monolayer SnSe2 on Pt(110) | ML-r2SCAN+rVV10 | unrelaxed work of separation W$_{sep}$: 2.6 J m⁻²